We used a machine-learned model to estimate what the named method would give for every value below; these are not calculations or measurements. Some random noise has been added.

Surrogate r2SCAN puts the interfacial segregation energy for one H atom in an interstitial position at the interface of Si(001) with an overlayer of NbAl3 (remark: an idealized interface) at -0.6 eV.
At the surrogate r2SCAN level, the interfacial dopant segregation energy for NiZn on Si(001) with substitutional Te at the interface (remark: an idealized interface) is about -1.17 eV.
For the TaB/Si(110) heterointerface hosting P substituting for Si (remark: an idealized interface), the surrogate r2SCAN segregation energy per atom (most stable interface position minus a position inside the semiconductor) is -1.5 eV.
The bulk-to-interface segregation energy that surrogate r2SCAN assigns to Sb on a host lattice site at the interface of SiGe(001) with an overlayer of PdTe (relaxed from COD 1538227) (remark: an idealized interface) is -1.1 eV.
For one C atom in place of a host Si atom at the plane of contact between VN and Si(001) (remark: an idealized interface), the interface segregation energy (lowest-energy interface site minus semiconductor bulk site) expected from surrogate r2SCAN is -1.20 eV.
The surrogate r2SCAN number for the segregation energy (negative when the best interface site is more stable than a site inside the semiconductor) of an interstitial O atom at the interface of Si(110) with an overlayer of Pd (remark: an idealized interface) is -0.4 eV.
As for interstitial Ni sitting between the amorphous Ta0.6Si0.4O2.3 film and the Si(001) surface (remark: an idealized interface; a learned potential made the glass), the segregation energy (negative when the best interface site is more stable than a site inside the semiconductor) with surrogate r2SCAN comes out at 0.2 eV.
The predicted interface segregation energy (referenced to the dopant inside the semiconductor, negative if the best interface site attracts it) for the RhGe (MnP type)/Si(001) interface with the Cr interstitial (remark: an idealized interface), using surrogate r2SCAN, is -1.4 eV.
In the case of the Be-on-Si substitution at the SiGe(110) face beneath a layer of RuO2 (remark: an idealized interface), the minimum segregation energy (interface minus semiconductor interior, at the most favourable site) from surrogate r2SCAN is -2.10 eV.
For an interstitial H atom at the Ge(001) face beneath a layer of Ta5Si3 (relaxed from COD 1528331) (remark: an idealized interface), surrogate r2SCAN gives the dopant segregation energy as -1.3 eV.
The segregation energy per atom (most stable interface position minus a position inside the semiconductor) obtained with surrogate r2SCAN for interstitial Ag at the interface of NbB2 on Ge(001) (remark: an idealized interface) is -1.8 eV.
The surrogate r2SCAN value of the solute segregation energy (energy with the dopant at its preferred interface site less that with it in the semiconductor) for Cr3Si on Si(110) with an interstitial Ni atom at the interface (remark: an idealized interface) is -1.7 eV.
The segregation energy (best interface site versus semiconductor bulk, negative values favour pile-up) obtained with surrogate r2SCAN for Na at an interstitial site at the interface of Si(111) with an overlayer of Pt2Si (remark: an idealized interface) is about -1.1 eV.
